Properties predicted by machine learning:

two-layer CoPdS4 slab
functional: ML-r2SCAN+rVV10
remark: this method failed a lab check
reversible work of separation per unit interface area: 0.70 J/m^2

two-layer SrCl2O4 slab
functional: ML-r2SCAN+rVV10
remark: this method failed a lab check
reversible work of separation per unit interface area: 0.32 J/m^2

two-layer In2Se slab
functional: ML-r2SCAN+rVV10
remark: this method failed a lab check
reversible work of separation per unit interface area: 0.41 J/m^2

BL TiCl3 (SG #151)
functional: ML-r2SCAN+rVV10
remark: this method failed a lab check
reversible work of separation per unit interface area: 0.19 J/m^2

two-layer AgNH3Br slab
functional: ML-r2SCAN+rVV10
remark: this method failed a lab check
reversible work of separation per unit interface area: 0.33 J/m^2

two-layer HfNbSe4 slab
functional: ML-r2SCAN+rVV10
remark: this method failed a lab check
reversible work of separation per unit interface area: 0.34 J/m^2

BL MgCl2 (SG #164)
functional: ML-r2SCAN+rVV10
remark: this method failed a lab check
reversible work of separation per unit interface area: 0.17 J/m^2

two-layer NbCl slab
functional: ML-r2SCAN+rVV10
remark: this method failed a lab check
reversible work of separation per unit interface area: 0.28 J/m^2

bilayer In2Te5
functional: ML-r2SCAN+rVV10
remark: this method failed a lab check
reversible work of separation per unit interface area: 0.28 J/m^2

two-layer PbAs2Se4 slab
functional: ML-r2SCAN+rVV10
remark: this method failed a lab check
reversible work of separation per unit interface area: 0.32 J/m^2

bilayer MoCoTeO6
functional: ML-r2SCAN+rVV10
remark: this method failed a lab check
reversible work of separation per unit interface area: 0.54 J/m^2

two-layer PtCr2S4 slab
functional: ML-r2SCAN+rVV10
remark: this method failed a lab check
reversible work of separation per unit interface area: 0.44 J/m^2

bilayer PS5
functional: ML-r2SCAN+rVV10
remark: this method failed a lab check
reversible work of separation per unit interface area: 0.22 J/m^2

bilayer Mg(OH)2(H2O)
functional: ML-r2SCAN+rVV10
remark: this method failed a lab check
reversible work of separation per unit interface area: 0.61 J/m^2

two-layer FeI2 slab
functional: ML-r2SCAN+rVV10
remark: this method failed a lab check
reversible work of separation per unit interface area: 0.22 J/m^2

two-layer Li3TeO3(OH) slab
functional: ML-r2SCAN+rVV10
remark: this method failed a lab check
reversible work of separation per unit interface area: 0.29 J/m^2

two-layer Ta2CTe2 slab
functional: ML-r2SCAN+rVV10
remark: this method failed a lab check
reversible work of separation per unit interface area: 0.38 J/m^2

two-layer TiTaS4 slab
functional: ML-r2SCAN+rVV10
remark: this method failed a lab check
reversible work of separation per unit interface area: 0.34 J/m^2

two-layer La2TeI2 slab
functional: ML-r2SCAN+rVV10
remark: this method failed a lab check
reversible work of separation per unit interface area: 0.21 J/m^2

two-layer CrO2F2 slab
functional: ML-r2SCAN+rVV10
remark: this method failed a lab check
reversible work of separation per unit interface area: 0.25 J/m^2

two-layer ZrTe5 slab
functional: ML-r2SCAN+rVV10
remark: this method failed a lab check
reversible work of separation per unit interface area: 0.27 J/m^2

two-layer Ti2AsTe2 slab
functional: ML-r2SCAN+rVV10
remark: this method failed a lab check
reversible work of separation per unit interface area: 0.37 J/m^2

two-layer InGeSe3 slab
functional: ML-r2SCAN+rVV10
remark: this method failed a lab check
reversible work of separation per unit interface area: 0.26 J/m^2

two-layer V3TiSe8 slab
functional: ML-r2SCAN+rVV10
remark: this method failed a lab check
reversible work of separation per unit interface area: 0.35 J/m^2

two-layer SrFe2O4 slab
functional: ML-r2SCAN+rVV10
remark: this method failed a lab check
reversible work of separation per unit interface area: 0.42 J/m^2

bilayer NbNi2Te3
functional: ML-r2SCAN+rVV10
remark: this method failed a lab check
reversible work of separation per unit interface area: 0.36 J/m^2

two-layer BiPSe3 slab
functional: ML-r2SCAN+rVV10
remark: this method failed a lab check
reversible work of separation per unit interface area: 0.27 J/m^2

bilayer (IO)2SO4
functional: ML-r2SCAN+rVV10
remark: this method failed a lab check
reversible work of separation per unit interface area: 0.27 J/m^2

two-layer Mg2Al2Te5 slab
functional: ML-r2SCAN+rVV10
remark: this method failed a lab check
reversible work of separation per unit interface area: 0.23 J/m^2

two-layer MoAg2Se4 slab
functional: ML-r2SCAN+rVV10
remark: this method failed a lab check
reversible work of separation per unit interface area: 0.29 J/m^2